Throughout this document, values are a machine-learned model's estimates of what the named functional would produce, not calculations or measurements. Some random noise has been added.

At the ML-r2SCAN level, the minimum segregation energy (interface minus semiconductor interior, at the most favourable site) for a single Mo interstitial at an interface site in the Rh2Si (Co2Si type)/Si(111) stack (remark: an idealized interface) is -2.2 eV.
Going by ML-r2SCAN, the interfacial work of separation (both surfaces relaxed, impurity retained by the one that binds it more strongly) for a layer of Al(111) on a substrate of C40-type TaSi2(11-21) with an amount of N equivalent to 0.56 ML sandwiched between them (remark: not checked against measurements) should be about 1.4 J/m².
ML-r2SCAN film-substrate work of separation (including relaxation, with the impurity remaining on the surface where it is more stable) for NiAl(110) bonded to LaAlO3(10-10) (rhombohedral perovskite structure) with 12.9 atoms/nm² of Cl in between (remark: not checked against measurements): 0.04 J/m².
Entry for an extra Cu atom between lattice sites next to substitutional Cd on the Si site in SiGe, ordered as zinc blende (the real alloy is random): ML-HSE06 pair binding strength (energy by which the neutral pair lies below its separate neutral constituents) = about 1.4 eV.
For the defect-defect binding energy for one Te atom in place of a host Se atom paired with an added Nb atom on top of the layer at nearest-neighbour distance in monolayer MoSe2 (remark: all defects neutral), the ML-HSE06 value is 0.71 eV.
The ML-HSE06 prediction for the binding energy (neutral pair relative to its separate neutral parts, positive if bound) of the 1NN complex of a single Co interstitial with Mg at a site normally held by Si in SiGe, ordered as zinc blende (the real alloy is random) is 1.3 eV.
For a system consisting of the Nb_i defect directly beside a single Re atom replacing Si in Si (Fd-3m) (remark: all defects neutral), the ML-HSE06 binding energy is 2.5 eV.
The relaxed adhesion energy (work per area to split the interface, minimized over which surface keeps the impurity) for a film of Au(001) on spinel-type MgGa2O4(001) with 2.9 atoms/nm² of N at the interface (remark: not checked against measurements), according to ML-r2SCAN, is 0.47 J/m².
In ML-HSE06, the neutral binding energy (referenced to the two isolated neutral defects, positive if pairing is favoured) associated with a pair of adjacent defects in Hf0.5Zr0.5O2 in hafnia's polar orthorhombic form, with Hf and Zr in alternate (001) planes comprising the C interstitial and a single H atom replacing O is 1.17 eV.
If ML-HSE06 is used for a pair of adjacent defects in zinc-blende GaP comprising Zn occupying one Ga site and Se occupying one P site, the resulting pair dissociation energy (energy needed to split the neutral pair into isolated neutral defects) is 2.5 eV.
System: Ta(110) bonded to MoSi-ended Mo3Si(001) (A15 structure) with Si at 1 monolayer coverage in between (remark: not checked against measurements); functional: ML-r2SCAN; relaxed work of separation: 2.99 J/m².
Going by ML-r2SCAN, the relaxed work of separation (cost per unit area of detaching the film, with the impurity on the more favourable face) for Pb(001) in contact with lithium niobate-type LiNbO3(11-20) across an interface containing 1.29 ML of O (remark: not checked against measurements) should be 0.0 J/m².
